Within ML-r2SCAN, CrRu<sub>3</sub>P<sub>2</sub> (Pmc2<sub>1</sub>) is found to have a plasmonic quality −ε1/ε2 at 633 nm of 0.0.